Estimated by a model fitted to DFT

A single Mo atom replacing Ga adjacent to interstitial Li in beta-Ga2O3 in C2/m was studied in ML-estimated HSE06 (remark: shallow levels aren't counted), where its thermodynamic +4/+3 level above the valence band equals 1.05 eV.
Within surrogate HSE06, substitutional Ti on the Ga site as a nearest neighbour of substitutional Al on the Ga site in wurtzite GaN (remark: shallow levels aren't counted) is found to have a ε(+1/0) above the valence band maximum of 2.85 eV.
Within surrogate HSE06, the 1NN complex of Sb occupying one Si site with an extra Fe atom between lattice sites in c-Si (remark: shallow levels aren't counted) is found to have an energy of the +2/+1 transition above the valence band top of 0.34 eV.
Within ML-HSE06, the Al-on-In substitution with substitutional As on the In site as its nearest neighbour in zinc-blende InP in F-43m (remark: shallow levels aren't counted) is found to have a E(+1/0) − E_VBM of 0.86 eV.